Estimates, from a fitted model

# ML-estimated bandgap [eV]; ML-estimated Young's modulus [GPa]; ML-estimated compression modulus [GPa]
Ce3Si2S7.7Se0.3Cl: 2.7, 69, 56
Sn₀.₅₅Ca₀.₄₅S: 1.6, 66, 49.3
Cs₂Cd₃Se₄: 2.7, 29, 22.7
Lu₀.₂₁Tm₀.₇₉VO₄: 3.7, 140, 140
CsBa2Nb3S10: 1.5, 53, 37.3
Cs₀.₀₁Rb₀.₉₉Br: 7.1, 16, 14.1
Mg₆Cd₅Te₁₁Se₆: 1.5, 44, 38.5
SnCl₁.₉Br₀.₁: 3.8, 24, 24.9
Ba₁.₂Cd₀.₈YGaS₅: 3.2, 68, 50
Ho4Ti(SO)4: 1.0, 130, 102
BSeBr: 3.0, 17, 11.6
K₂HgGe₂Se₆ (I4/mcm, tetragonal): 2.1, 28, 19.2
Ba₃W₃ClO₈: 0.9, 150, 117
Cs2FeAgCl6: 1.9, 28, 27.0
SrGe2MnN4: 2.3, 160, 127
La₀.₀₆Tb₀.₉₄N: 1.5, 260, 168
Sr3LiPO6: 6.4, 110, 85
Ba₂Bi₁.₀₄As₀.₉₆Se₅: 1.2, 50, 37.4
K0.98Na0.02YS2: 4.0, 73, 46.9
NaNdGeO4 (P21): 5.0, 100, 88
Ba0.8Sr0.2B2O4: 6.1, 52, 44.2
CdIn2Mn2O11: 1.8, 63, 53
BaCa₂Sb₂Se₈: 1.4, 42, 33.2
Pr₀.₅Nd₁.₅O₃: 4.4, 140, 137